Machine-learning estimates, not calculations

formula & symmetry & system & method & result \\
\hline
rutile GeO2 & P42/mnm & vacancy of Ge next to interstitial K & ML-estimated HSE06 & binding energy (positive if they attract) (Fermi level at mid-gap) 3.26 eV \\
β-gallium oxide & - & lithium-fluorine pair (Li$_{i}$–F$_{i}$) & surrogate HSE06 & binding energy (positive if they attract) (F_i(-1) + Li_i(+1) → F_i–Li_i(0)) 0.9 eV \\
Si2N2O & Cmc21 & I on O's site next to a vacancy of N & ML-HSE06 & binding energy (positive if they attract) (I_O(-1) + v_N(-1) → I_O–v_N(-2)) 1.26 eV \\
ordered Hf$_{0.5}$Zr$_{0.5}$O$_2$ & Pc & calcium-carbon pair (Ca$_{Hf}$–C$_{O}$), ordered mixed crystal & ML-estimated HSE06 & binding energy (positive if they attract) (between neutral defects) 5.07 eV \\
zircon-type ZrSiO$_4$ & - & beryllium-aluminum pair (Be$_{Zr}$–Al$_{Si}$) & ML-predicted HSE06 & binding energy (positive if they attract) (Al_Si(-1) + Be_Zr(-1) → Al_Si–Be_Zr(-2)) 0.27 eV \\
silicon & - & indium-cobalt pair (In$_{Si}$–Co$_{Si}$) & surrogate HSE06 & binding energy (positive if they attract) (Co_Si(+1) + In_Si(0) → Co_Si–In_Si(+1)) 0.84 eV \\
beta-silicon carbide & - & vacancy-chlorine pair (V$_{C}$–Cl$_{C}$) & ML-HSE06 & binding energy (positive if they attract) (Fermi level at the conduction band's bottom) 1.94 eV \\
wurtzite beryllium oxide & - & potassium-iron pair (K$_{Be}$–Fe$_{Be}$) & estimated HSE06 & binding energy (positive if they attract) (between neutral defects) 2.7 eV \\
gallium nitride & - & gallium-beryllium pair (Ga$_{i}$–Be$_{i}$) & ML-predicted HSE06 & binding energy (positive if they attract) (between neutral defects) 0.7 eV \\
BN & F-43m & Lu on B's site next to interstitial Cu & surrogate HSE06 & binding energy (positive if they attract) (Lu_B(0) + Cu_i(+2) → Lu_B–Cu_i(+2)) 0.77 eV \\
gallium phosphide & - & carbon-sulfur pair (C$_{i}$–S$_{P}$) & surrogate HSE06 & binding energy (positive if they attract) (Fermi level at mid-gap) 0.47 eV \\
rutile tin dioxide & - & carbon-arsenic pair (C$_{O}$–As$_{Sn}$) & surrogate HSE06 & binding energy (positive if they attract) (As_Sn(+1) + C_O(+2) → As_Sn–C_O(+3)) 1.28 eV \\
monoclinic ZrO2 & P21/c & Na on Zr's site next to Sr on Zr's site & ML-HSE06 & binding energy (positive if they attract) (Na_Zr(-3) + Sr_Zr(-2) → Na_Zr–Sr_Zr(-5)) -0.88 eV \\
aluminum nitride & - & hydrogen-arsenic pair (H$_{i}$–As$_{N}$) & ML-HSE06 & binding energy (positive if they attract) (As_N(0) + H_i(+1) → As_N–H_i(+1)) 0.55 eV \\
zinc oxide & - & vacancy-cadmium pair (V$_{O}$–Cd$_{Zn}$) & ML-estimated HSE06 & binding energy (positive if they attract) (Cd_Zn(0) + v_O(0) → Cd_Zn–v_O(0)) 0.52 eV \\
zinc-blende CdTe & F-43m & S on Te's site next to Ta on Cd's site & surrogate HSE06 & binding energy (positive if they attract) (Fermi level at mid-gap) 0.1 eV \\
zinc selenide & - & cobalt-beryllium pair (Co$_{i}$–Be$_{Zn}$) & ML-estimated HSE06 & binding energy (positive if they attract) (Be_Zn(0) + Co_i(0) → Be_Zn–Co_i(0)) 0.19 eV \\
rhombohedral LaAlO3 & R-3c & Se on O's site next to interstitial Li & estimated HSE06 & binding energy (positive if they attract) (between neutral defects) 0.2 eV \\
low quartz (silica) & - & lithium-carbon pair (Li$_{i}$–C$_{O}$) & ML-estimated HSE06 & binding energy (positive if they attract) (C_O(+2) + Li_i(+1) → C_O–Li_i(+3)) -1.64 eV \\
zinc telluride & - & oxygen-gallium pair (O$_{Te}$–Ga$_{Zn}$) & estimated HSE06 & binding energy (positive if they attract) (between neutral defects) 0.23 eV \\
θ-alumina & C2/m & oxygen-calcium pair (O$_{i}$–Ca$_{Al}$) & ML-predicted HSE06 & binding energy (positive if they attract) (Ca_Al(-1) + O_i(0) → Ca_Al–O_i(-1)) 0.54 eV \\
zinc-blende Si$_{0.5}$Ge$_{0.5}$ & F$\bar{4}$3m & hydrogen-cobalt pair (H$_{i}$–Co$_{i}$), ordered mixed crystal & ML-predicted HSE06 & binding energy (positive if they attract) (Co_i(+1) + H_i(+1) → Co_i–H_i(+2)) -0.09 eV \\
o-hafnium oxide & Pca2$_1$ & oxygen-potassium pair (O$_{i}$–K$_{Hf}$) & ML-predicted HSE06 & binding energy (positive if they attract) (K_Hf(-1) + O_i(0) → K_Hf–O_i(-1)) 1.45 eV \\
germanium & - & zinc-magnesium pair (Zn$_{Ge}$–Mg$_{Ge}$) & surrogate HSE06 & binding energy (positive if they attract) (between neutral defects) -0.1 eV \\
beta-silicon nitride & - & sodium-cadmium pair (Na$_{Si}$–Cd$_{Si}$) & ML-HSE06 & binding energy (positive if they attract) (Cd_Si(-1) + Na_Si(0) → Cd_Si–Na_Si(-1)) 1 eV \\
cubic yttrium oxide & Ia$\bar{3}$ & yttrium-strontium pair (Y$_{i}$–Sr$_{Y}$) & ML-HSE06 & binding energy (positive if they attract) (Sr_Y(-1) + Y_i(+1) → Sr_Y–Y_i(0)) 0.57 eV \\
α-tin monoxide & - & fluorine-zinc pair (F$_{i}$–Zn$_{Sn}$) & ML-predicted HSE06 & binding energy (positive if they attract) (Fermi level at mid-gap) 0.36 eV \\
zinc-blende ZnS & F-43m & Sr on Zn's site next to interstitial H & ML-HSE06 & binding energy (positive if they attract) (Sr_Zn(0) + H_i(+1) → Sr_Zn–H_i(+1)) 0.37 eV \\
gallium antimonide & - & tellurium-molybdenum pair (Te$_{Sb}$–Mo$_{Ga}$) & ML-HSE06 & binding energy (positive if they attract) (Fermi level at the valence band's top) -0.06 eV \\
cubic scandium oxide & Ia$\bar{3}$ & sodium-titanium pair (Na$_{i}$–Ti$_{Sc}$) & surrogate HSE06 & binding energy (positive if they attract) (Ti_Sc(0) + Na_i(+1) → Ti_Sc–Na_i(+1)) 0.27 eV \\
calcium fluoride & Fm$\bar{3}$m & oxygen-carbon pair (O$_{F}$–C$_{F}$) & ML-predicted HSE06 & binding energy (positive if they attract) (C_F(-2) + O_F(-1) → C_F–O_F(-3)) -0.82 eV \\
2H-WSe2 & P63/mmc & Ta on W's site next to Ta on W's site & estimated HSE06 & binding energy (positive if they attract) (between neutral defects) -0.15 eV \\